# Values estimated by a neural network

With ML-r2SCAN, we obtain for ZrTi5Fe4 in P1, triclinic a plasma frequency of 2.5 eV.

With ML-r2SCAN, we obtain for Sc2IrPtGa4 in Amm2, orthorhombic a plasma frequency of 4.4 eV.

With ML-r²SCAN, from the Fermi surface, we obtain for Hf6ScCo3Ir4 in P-4c2 a mean plasma frequency of 3.3 eV.

Calculations on Ti6NbIr in P4/mmm, tetragonal with ML-r2SCAN yield a plasma frequency of 3.5 eV.

With ML-r2SCAN, we obtain for Zr5Ru3 in P4/mmm, tetragonal a plasma frequency of 3.9 eV.

Calculations on ScNbFe3Ni in R3m with ML-r2SCAN yield a plasma frequency of 2.5 eV.

Calculations on Ca5Pd2Pt in I4/mcm with ML-r2SCAN yield a plasma frequency of 2.6 eV.

Calculations on HfTi2Rh in Cm, monoclinic with ML-r2SCAN yield a plasma frequency of 2.8 eV.

With ML-r2SCAN, we obtain for ZrCoCu in Cmcm, orthorhombic a plasma frequency of 3.5 eV.

Calculations on Ho2In3FeCu3Au3 in I-4m2 with ML-r2SCAN yield a plasma frequency of 3.7 eV.

With ML-r2SCAN, we obtain for NaPu2N3 in Immm, orthorhombic a plasma frequency of 0.9 eV.

Calculations on Mn3Ga4Ni8Pd in Cmmm, orthorhombic with ML-r2SCAN yield a plasma frequency of 4.9 eV.